{"compound": "glassy Si₁₆As₁₆Te₆₈", "method": "an ML model of a learned potential", "density [g/cm³]": 4.92}
{"compound": "glassy (SiO₂)₀.₆₄₉(Sc₂O₃)₀.₁₇₆(Y₂O₃)₀.₁₇₆", "method": "an ML model of a learned potential", "density [g/cm³]": 3.48}